We used a machine-learned model to estimate what the named method would give for every value below; these are not calculations or measurements. Some random noise has been added.

At the estimated r2SCAN level, the impurity-modified work of separation for an overlayer of Bi(0001) on NiGe(011) (MnP structure) with 8.4 atoms of S per square nanometre at the buried interface (remark: not checked against measurements) is 0.3 J/m2.
With exchange and correlation described by estimated r2SCAN, the relaxed separation work (lower of the values for leaving the impurity on the film or on the substrate) for FeB-type TiSi(110) covered first with an amount of B equivalent to 0.53 ML and then with Rh(111) (remark: not checked against measurements) is 3.29 J/m2.
Turning to Ru(0001)/fluorite-type CaF2(111) with 0.54 ML of B between film and substrate (remark: not checked against measurements), the estimated r2SCAN work of adhesion (energy per area to part the interface into relaxed surfaces, leaving the impurity where the energy is lower) amounts to 0.4 J/m².
We report the estimated r2SCAN relaxed work of separation (impurity left on the energetically preferred surface) for V-ended aluminium diboride-type VB2(0001) coated with Ir(111), with Cl at a coverage of 1/3 ML at the boundary (remark: not checked against measurements) as 0.10 J/m².
Checked the estimated r2SCAN work of separation after relaxation for ZrSiO4(100) (zircon structure) covered first with 8.2 O atoms per square nanometre and then with Pt(001) (remark: not checked against measurements) and got 0.77 J/m2.
The estimated r2SCAN number for the impurity-modified work of separation of an overlayer of La(111) on VB(101) (CrB structure) with a sheet density of 2.0e14 N atoms per cm² at the buried interface (remark: not checked against measurements) is 2.40 J/m2.
